Within ML-r²SCAN with HSE06 band edges, Mg at the In position (Mg_In) in ordered In₀.₅Al₀.₅N in Pmc2₁, orthorhombic (remark: further charges may be stable) is found to have a charge-state transition level (0/1-) referenced to the VBM of 0.49 eV.

Within ML-r²SCAN+rVV10, an Au (110) contact to BiOBr monolayer is found to have an unrelaxed work of separation W_sep of 0.45 J/m^2.

the barium plutonium oxide Ba₃Pu₂O₉ in C2, monoclinic was studied in ML-DFT-HSE06, where its predicted band gap equals 2.71 eV.

Within ML-DFT-r2SCAN, the Y-Mg-Zn compound YMg₁₁Zn in C2/m, monoclinic is found to have a predicted band gap of 0.00 eV.

Within ML-DFT-r2SCAN, the (110) face of Ca-Rh-Zn compound CaRh₄Zn₈ in I4/mmm, tetragonal is found to have a work function Φ of 3.80 eV.

Within ML-DFT-r2SCAN, YCuPO in P4/nmm, tetragonal is found to have a G of 43.8 GPa.

TiBiH in P4/nmm was studied in ML-DFT-r2SCAN, where its G equals 18.5 GPa.

Within ML-DFT-r2SCAN, amorphous Al54Y29Ti17 oxide (remark: a learned potential made the glass) is found to have a static dielectric constant of 14.2.

the gold protactinium oxide AuPaO₄ in I4/mcm, tetragonal was studied in ML-DFT-HSE06, where its predicted band gap equals 2.73 eV.

Within ML-DFT-HSE06, the potassium lead neptunium oxide KPbNpO₅ in C2/c, monoclinic is found to have a predicted band gap of 2.76 eV.

Within ML-r²SCAN+rVV10 with HSE06 band edges, Pnnm PtO2(010) on Ia-3 AgSbF6(100) is found to have a valence-band edge of the film above that of the substrate of 0.81 eV.

amorphous SiO2/HfO2 with an oxide layer of Ta, at 3.6×10¹⁴ cations/cm² was studied in ML-DFT-r2SCAN (remark: a learned potential made the glass; this method failed a lab check; the HfO2 is largely crystalline), where its ΔVth equals -0.220 V.

Ca₃(SO₄)₃·2H₂O in C2, monoclinic was studied in ML-DFT-HSE06, where its ε∞ equals 2.45.

Within ML-DFT-HSE06, an As interstitial (Asᵢ) in indium gallium arsenide InGa₂As₃ in Cc, monoclinic (remark: further charges may be stable) is found to have a charge-state transition level (0/1-) referenced to the VBM of 0.88 eV.

Within ML-r²SCAN+rVV10, amorphous Si64Al20Mg16 oxide (remark: a learned potential made the glass) is found to have a tensile modulus of 82 GPa.

the calcium cadmium bromide CaCdBr₄ in Pnma, orthorhombic was studied in ML-DFT-HSE06, where its predicted band gap equals 4.41 eV.